Estimated by a model fitted to DFT

## α-quartz GeO2 in P3121, Ag on Ge's site next to N on O's site
ML-predicted DFT-HSE06 results
remark: shallow levels aren't counted
trap level Et − Ev (2-/3-): 4.72 eV

## alpha-gallium(III) nitride, Sr–Zr complex (SrGa–ZrGa)
estimated DFT-HSE06 results
remark: shallow levels aren't counted
trap level Et − Ev (+/0): 0.32 eV